Approximate values from a learned model for real and hypothetical materials (not first-principles results):

formula  symmetry  case  method  remark  result
TiMo3B8  R3m  -  ML-DFT (r2SCAN)  -  free-carrier plasma frequency 5.34 eV
In3Ga9Fe12Au8  No. 13  (001) surface plane  ML-DFT (r2SCAN)  -  γ_surf 0.69 J m⁻²
GaAs1−xPx (x = 0.1875)/In0.3125Al0.6875As0.4375P0.5625 heterojunction grown on InP(001)  -  -  ML-HSE06 + SOC  this method failed a lab check  conduction-band edge of the second layer above that of the first layer 0.30 eV
Ag2MgSnS4  No. 121  silver vacancy  ML-hybrid DFT (HSE06)  further charges may be stable  (1-/0) defect level above the top of the valence band 0.18 eV